Estimates, from a fitted model

As discussed, the ML-estimated static relative permittivity of Sr5Sb2Ta2O15 is 17.5. As discussed, the ML-estimated static relative permittivity of Ba₂TbCe₀.₀₁₈Ta₀.₀₃Nb₀.₉₇O₆.₀₄ is 42.7. As discussed, the ML-estimated static relative permittivity of Na18NdFe3In3S18 is 10.5.